Surrogate-model predictions

| compound | system | method | binding energy (positive means attraction) for neutral pair from neutral constituents [eV] |
|---|---|---|---|
| cubic yttrium sesquioxide | Co_i-H_i pair | ML-predicted HSE06 | 3.05 |